formula & space group & case & functional & result \\
\hline
Nb$_{12}$PtSn$_3$ & Pmmm & - & ML-r²SCAN & lowest plasmon 20 eV \\
Na6CoPbSO4 & Cmcm & at 300 K & ML-r²SCAN & tunnelling percent of conductivity 20 \\